At the ML-r²SCAN+rVV10 level, rhombohedral Mg4CdSe5 (#160) shows an energy of formation of -1.3 eV per atom.